Within ML-DFT-r2SCAN, the SrLiS<sub>8</sub>N<sub>9</sub> (100) surface (P2<sub>1</sub>/c, No. 14) is found to have a VBM depth below vacuum of 6.19 eV.